Estimates, from a fitted model

<!-- Cr$_{2}$SiPd ML-estimated shear modulus: 72 gigapascals -->

The room-temperature ML-estimated fundamental gap for As$_{4}$Ba$_{3}$Dy$_{2}$Se$_{16}$ is approximately 2.13 electron volts.

Per our discussion, Os$_{4}$Er$_{3}$Pr$_{2}$ has an ML-estimated stiffness coefficient C44 of 49.7 GPa.

Near room temperature, the ML-estimated elastic constant C44 of Pd$_{2}$Fe is 90 GPa.